## amorphous Al63Sc31Ti6 oxide
an ML model of a learned potential results
mass density (ρ): 3.28 g cm⁻³

## YBiSn2O7 (space group Imma), interstitial Bi
ML-r²SCAN with HSE06 band edges results
remark: further charges may be stable
charge-state transition level (0/−) referenced to the VBM: 3.15 eV